Output of a DFT surrogate for possibly hypothetical materials (not simulated directly).

the SrSnO3/BiInO3 interface grown on Sr0.5Pb0.5HfO3(001) was studied in an ML model of a dielectric-dependent hybrid + SOC (remark: this method failed a lab check), where its CBO (second layer − the first layer) equals 0.7 eV.
A dilute Zn solute in Mn (space group P63/mmc) was studied in ML-r2SCAN, where its dissolution energy from the elemental solute equals -0.2 eV.
Within ML-r2SCAN+rVV10, Ca2Ga(OH)6Br·2H2O (space group P-1, #2) is found to have an E_form of -1.7 eV per atom.
Within ML-HSE06 + SOC, the GaAs/InAlP (In fraction 0.0625) interface grown on InAs(110) (remark: this method failed a lab check) is found to have a VBO (first layer − the second layer) of 0.7 eV.